Estimated by a model fitted to DFT

compound; functional; work per unit area to separate the interface into two free surfaces [J/m^2]
P6_3/mmc Zr3Al3C5(0001) with a Pm-3m RuAl(110) overlayer; ML-predicted r2SCAN+rVV10; 3.48
P4/mmm Ba2Nb5O9(001) with a Pnma SrNbO3(010) overlayer; ML-predicted r2SCAN+rVV10; 2.82